Estimates for ideal, clean interfaces

ML-estimated r2SCAN+rVV10 gives TbMg(100)/V₈N(100) an ideal work of separation (W_sep) of 3.31 J m-2.
ML-estimated r2SCAN+rVV10 gives bcc W(110)/hexagonal ZnS(0001)B (remark: this method failed a lab check: work of separation) an ideal work of separation (W_sep) of 2.14 J m-2.
ML-estimated r2SCAN+rVV10 gives Na(110) bonded to TaC(110) (remark: this method has passed no lab check, and failed one on pairs that react) a separation work of 1.83 J m-2.
ML-estimated r2SCAN+rVV10 predicts that In(101) on MoN(10−11) (δ-MoN structure) (remark: this method has passed no lab check, and failed one on pairs that react) has a separation work of 2.07 J m-2.
ML-estimated r2SCAN+rVV10 predicts that I4/mcm CoSn2(110) on Cmcm ScSi(111) has an ideal work of separation (W_sep) of 1.67 J m-2.
ML-estimated r2SCAN+rVV10 predicts that In(101) bonded to La₂SiO₅(100) (remark: this method failed a lab check: a work of adhesion's change between two substrates) has a separation work of 0.73 J m-2.
ML-estimated r2SCAN+rVV10 predicts that WC(101̄1)/MoN(101̄1) has an ideal work of separation (W_sep) of 6.11 J m-2.
ML-estimated r2SCAN+rVV10 gives Pm-3m YAg(110) on Fd-3m LuIr2(110) an ideal work of separation (W_sep) of 3.67 J m-2.
ML-estimated r2SCAN+rVV10 gives RuO₂(100)/Ta₂C(0001) an ideal work of separation (W_sep) of 5.18 J m-2.
ML-estimated r2SCAN+rVV10 predicts that NbAu₂(112̄0)/CuAu(110) has an ideal work of separation (W_sep) of 3.36 J m-2.
ML-estimated r2SCAN+rVV10 gives Sb(0001) bonded to Nb₂O₅(111) (remark: this method failed a lab check: a work of adhesion's change between two substrates) a separation work of 0.31 J m-2.
ML-estimated r2SCAN+rVV10 predicts that P63/mmc Sr(0001) on Pm-3m YAg(111) has an ideal work of separation (W_sep) of 1.38 J m-2.
ML-estimated r2SCAN+rVV10 gives Pnma Ni2Si(001) on R-3c Ga2O3(01-12) (remark: this method failed a lab check: work of separation) an ideal work of separation (W_sep) of 1.88 J m-2.
ML-estimated r2SCAN+rVV10 predicts that Cu(111) bonded to Si-terminated Mo₃Si(110) (remark: this method has passed no lab check, and failed one on pairs that react) has a separation work of 3.13 J m-2.
ML-estimated r2SCAN+rVV10 predicts that Ba₂ZrO₄(001)/SrTiO₃(100) has an ideal work of separation (W_sep) of 1.23 J m-2.
ML-estimated r2SCAN+rVV10 gives Sc₅Si₃(101̄0)/ZnO(112̄0) (remark: this method failed a lab check: work of separation) an ideal work of separation (W_sep) of 2.72 J m-2.